tetragonal Ba5PSi2 [I4/mcm] by ML-r2SCAN => maximum plasma energy ħω_p 0.66 eV
CaPd4Al8 [I4/mmm] by ML-r2SCAN => smallest principal plasma frequency 4.09 eV